Machine-learning estimates, not calculations

{"formula": "hexagonal Ni3N(10-11) grown on orthorhombic RuB2(001)", "xc": "ML-predicted r²SCAN+rVV10", "work per unit area to separate the interface into two free surfaces [J m⁻²]": 5.01}
{"formula": "hexagonal TaSi2(10-11) grown on orthorhombic Y3TaO7(010)", "xc": "ML-predicted r²SCAN+rVV10", "remark": "this method failed a lab check: work of separation", "work per unit area to separate the interface into two free surfaces [J m⁻²]": 1.42}
{"formula": "Cmcm LaRh(010) on P63/mcm Y5Si3(10-10)", "xc": "ML-predicted r²SCAN+rVV10", "work per unit area to separate the interface into two free surfaces [J m⁻²]": 1.81}
{"formula": "Ga(010) coating on HfO2(100) (polar orthorhombic hafnia structure)", "xc": "ML-predicted r²SCAN+rVV10", "remark": "this method failed a lab check: a work of adhesion's change between two substrates", "reversible work per unit area to separate the interface into two free surfaces [J m⁻²]": 0.92}
{"formula": "hexagonal Ru(0001) grown on cubic NaBr(100)", "xc": "ML-predicted r²SCAN+rVV10", "remark": "this method failed a lab check: work of separation", "work per unit area to separate the interface into two free surfaces [J m⁻²]": 0.54}
{"formula": "cubic ScPd3(100) grown on cubic Fe4N(111)", "xc": "ML-predicted r²SCAN+rVV10", "work per unit area to separate the interface into two free surfaces [J m⁻²]": 3.64}
{"formula": "W(110) on VB(101) (CrB structure)", "xc": "ML-predicted r²SCAN+rVV10", "remark": "this method has passed no lab check, and failed one on pairs that react", "reversible work per unit area to separate the interface into two free surfaces [J m⁻²]": 4.97}
{"formula": "cubic PtIn2(111) grown on cubic Fe4N(100)", "xc": "ML-predicted r²SCAN+rVV10", "work per unit area to separate the interface into two free surfaces [J m⁻²]": 2.68}